MgNi₁₂Ga₃ (P4/mmm) by ML-DFT-r2SCAN => Pugh ratio (K/G) 2.17
Sc₂Rh₆N (Fm3̄m) by ML-DFT-r2SCAN => Pugh ratio (K/G) 2.29
Ca6Sb2SN (P312) by ML-DFT-r2SCAN => Pugh ratio (K/G) 1.44
LiFeAsS₄ (Pnma) by ML-r2SCAN+U => Pugh ratio (K/G) 1.70
MgTi₂B₆ (P6/mmm) by ML-DFT-r2SCAN => Pugh ratio (K/G) 1.016
Y₃Ru₂Ge₄ (P1̄) by ML-DFT-r2SCAN => Pugh ratio (K/G) 1.95
Ta₂Hg₈Pd₇Se₁₄S₄ (P4₂/mmc) by ML-DFT-r2SCAN => Pugh ratio (K/G) 3.78
Cu7Ni3 (P4/m) by ML-DFT-r2SCAN => Pugh ratio (K/G) 2.79
Rb₂PtBr₆ (Fm3̄m) by ML-r2SCAN+rVV10 => Pugh ratio (K/G) 1.87
Ca₄Zn₃F₁₄ (P6̄2m) by ML-DFT-r2SCAN => Pugh ratio (K/G) 2.60
TiNi₉W₁₂C₇ (Amm2) by ML-DFT-r2SCAN => Pugh ratio (K/G) 2.01
Mg4Te3O (Cmmm) by ML-r2SCAN+rVV10 => Pugh ratio (K/G) 1.98